amorphous Si52La37Al11 oxynitride with 20% N was studied in ML-DFT-HSE06 (remark: a learned potential made the glass), where its predicted Eg (with band tails) equals 4.53 eV.
Within ML-DFT-HSE06, a-As39Sb11Se50 (at.%) (remark: a learned potential made the glass) is found to have a predicted Eg (without band tails) of 2.00 eV.